Values estimated by a neural network (not first-principles results):

ML-r2SCAN+rVV10 run on amorphous Ge35Sb25Se19S21 (remark: a learned potential made the glass) finished: E_form = -0.1 eV atom⁻¹
ML-r2SCAN+rVV10 run on amorphous Y51Si49 oxynitride with 55% N (remark: a learned potential made the glass) finished: E_form = -2.4 eV atom⁻¹